Predictions of a model fitted to DFT (not simulated directly)

Within an ML model of a learned potential, amorphous Si48Al45Ti7 oxynitride with 36% N is found to have a density of 2.84 g/cc.
amorphous H31N35B20Sr14 at 2.492 g/cm³ was studied in ML-r²SCAN+rVV10 (remark: a learned potential made the glass), where its ΔE_f equals -0.86 eV/atom.
Within ML-r²SCAN+rVV10 with HSE06 band edges, the hexagonal CdS(11-20)/ZnAs(001) interface is found to have an E_v(film) - E_v(substrate) of -1.59 eV.
Within ML-r²SCAN+U, NaFe3CoAs2O11 [P-1] is found to have an estimated bandgap of 1.76 eV.
Within an ML model of a dielectric-dependent hybrid+SOC, the Ca0.5Pb0.5Zr0.75Ti0.25O3/BaSnO3 heterojunction grown on BaHf0.5Ge0.5O3(001) (remark: this method failed a lab check) is found to have an E_v(first layer) - E_v(second layer) of 1.68 eV.
Within ML-r2SCAN meta-GGA, a (01-15) slab of MnFe8 [R-3] is found to have a work function of 4.03 eV.
Fr2Se3 [Cmc21] was studied in ML-r²SCAN+rVV10, where its conduction-band effective mass equals 0.49 m_0.
Ba2Te2Sn2C [I4/mmm] was studied in ML-r2SCAN meta-GGA, where its K_0 equals 39.6 GPa.
Within ML-r²SCAN+rVV10, the rhombohedral MoB2-type MoB2(10−14)–Ni(111) interface (remark: this method failed a lab check) is found to have an ideal work of separation (W_sep) of 4.02 J/m^2.
the Al0.5Ga0.5As0.0625Sb0.9375/In0.25Al0.75As0.4375Sb0.5625 heterojunction grown on In0.125Al0.875Sb(001) was studied in ML-HSE06+SOC (remark: this method failed a lab check), where its E_v(first layer) - E_v(second layer) equals 0.25 eV.
tantalum phosphorus oxynitride glass (P/(Ta+P) = 0.07, N/(N+O) = 0.05) was studied in ML-r²SCAN+rVV10 (remark: a learned potential made the glass), where its ΔE_f equals -2.90 eV/atom.
Within ML-HSE06 hybrid DFT, interstitial Au in Au3AlO6 [I-4c2] (remark: further charges may be stable) is found to have a charge-state transition level (0/-1) referenced to the VBM of 2.32 eV.
Within ML-HSE06 hybrid DFT, Li2IrF6 [P42/mnm] is found to have an estimated bandgap of 2.20 eV.
aluminum silicon hafnium zirconium oxynitride glass (Si/(Al+Si+Hf+Zr) = 0.3, Hf/(Al+Si+Hf+Zr) = 0.22, Zr/(Al+Si+Hf+Zr) = 0.13, N/(N+O) = 0.09) was studied in ML-r²SCAN with HSE06's shift (remark: a learned potential made the glass; this method failed a lab check), where its estimated Tauc gap equals 4.88 eV.
CuPd6Sc4 [P-6m2] was studied in ML-r2SCAN meta-GGA, where its ħω_p equals 3.48 eV.
Na3SrSn4I8Br5 [C2] was studied in ML-r²SCAN, over all directions, where its conduction-band effective mass equals 0.43 m_0.